Learned estimates of DFT results.

When R-3c TeO3(10-11) on P4mm BaTiO3(100) is calculated with ML-r²SCAN+rVV10 (remark: this method failed a lab check), the work of separation (WoS) is 2.0 J/m^2.